Machine-learning estimates, not calculations

{"compound": "4H-SiC", "system": "defect pair of carbon-site aluminum and carbon-site tellurium", "method": "ML-estimated HSE06", "remark": "shallow levels aren't counted", "(+/-) transition level above the valence band [eV]": 2.72}
{"compound": "c-Si", "system": "defect pair of a substitutional silver dopant and a native silicon interstitial", "method": "ML-estimated HSE06", "pairing energy for EF at the CBM (positive = bound) [eV]": 2.77}